Properties predicted by machine learning for known or invented materials.

We ran ML-DFT (r2SCAN) on aluminum arsenite in P6322, #182 and found that its ΔE_f is -2.26 eV atom⁻¹.
When the (010) surface of Be2ZnNb2O8 in C2/c is calculated with ML-DFT (r2SCAN), the surface energy γ is 0.90 J m-2.
We ran ML-DFT (r2SCAN) on TaCo2Ba3 in P4/mmm, #123 and found that its plasma frequency ω_p is 2.19 eV.
When Rb2SiAgF8 in C2/m, #12 is calculated with ML-DFT (r2SCAN), the static k value is 5.97.
We ran ML-HSE06 on a learned potential's paths on N migration by the vacancy mechanism in NaLiSn2N2 in Cm (charge: -3, path: the easiest) and found that its migration barrier is 1.07 eV.
We ran ML-DFT (r2SCAN) on C24H32FeN8O4(001) in P-1, #2 (from the bulk band edges) and found that its ionization energy is 3.86 eV.
We ran ML-r²SCAN+U on CaYNiF7 in P21, #4 (at T = 300 K) and found that its lattice thermal conductivity without isotope scattering is 1.79 W m-1 K-1.
When NbBO4(110) with a Tm(0001) overlayer is calculated with ML-r²SCAN+rVV10 (remark: this method failed a lab check), the work of separation per unit area is 3.45 J m-2.